TiAl₂O₅ in P-1, #2 was studied in ML-r2SCAN, where its ε_s equals 14.1.
A Pb-on-In antisite defect in In₃PbO₆ in R-3, #148 was studied in ML-HSE06 (remark: further charges may be stable), where its acceptor level (-/0) above E_v equals 0.79 eV.
Within ML-r²SCAN+rVV10, La4GaTe3 in Cmmm is found to have an estimated E_g of 0.00 eV.
Within ML-r2SCAN, Ag₂AuPt in P-3m1, #164 is found to have a bare plasma frequency ω_pl of 7.19 eV.